Machine-learning estimates, not calculations

{"formula": "hexagonal Hf(10-10)/orthorhombic IrGe(001)", "xc": "ML-r2SCAN+rVV10", "work of interfacial separation [J/m2]": 4.28}
{"formula": "I4/mcm Mo2B(101) on I4/mmm BaO2(001)", "xc": "ML-r2SCAN+rVV10", "remark": "this method failed a lab check: work of separation", "work of interfacial separation [J/m2]": 4.29}
{"formula": "orthorhombic Rb2Se3(110)/enargite-type Cu3PSe4(010)", "xc": "ML-r2SCAN+rVV10", "work of interfacial separation [J/m2]": 0.44}
{"formula": "cubic FeCo(110)/MoSi2-type TaNi2(110)", "xc": "ML-r2SCAN+rVV10", "work of interfacial separation [J/m2]": 4.67}
{"formula": "perovskite KTaO3(110)/cubic Si(100)", "xc": "ML-r2SCAN+rVV10", "work of interfacial separation [J/m2]": 2.01}
{"formula": "trigonal Ti2O(01-11)/orthorhombic InGaN2(100) [wurtzite (11-20)]", "xc": "ML-r2SCAN+rVV10", "remark": "this method failed a lab check: work of separation", "work of interfacial separation [J/m2]": 3.37}
{"formula": "CuPd(110)/VN(110) interface", "xc": "ML-r2SCAN+rVV10", "remark": "this method has passed no lab check, and failed one on pairs that react", "work of separation (WoS) [J/m2]": 3.13}
{"formula": "Fm-3m ZrB12(100) on Fd-3m LaNi2(100)", "xc": "ML-r2SCAN+rVV10", "work of interfacial separation [J/m2]": 3.95}
{"formula": "cubic CoSi(100)/PbFCl-type CaHBr(001)", "xc": "ML-r2SCAN+rVV10", "remark": "this method failed a lab check: work of separation", "work of interfacial separation [J/m2]": 0.26}
{"formula": "tetragonal Co2B(110)/α-Ta(110)", "xc": "ML-r2SCAN+rVV10", "work of interfacial separation [J/m2]": 5.18}
{"formula": "hexagonal BaAg5(11-21)/orthorhombic Gd3NbO7(010)", "xc": "ML-r2SCAN+rVV10", "remark": "this method failed a lab check: work of separation", "work of interfacial separation [J/m2]": 1.15}
{"formula": "fcc Pd(111)/trigonal Ni2In3(0001)", "xc": "ML-r2SCAN+rVV10", "work of interfacial separation [J/m2]": 3.21}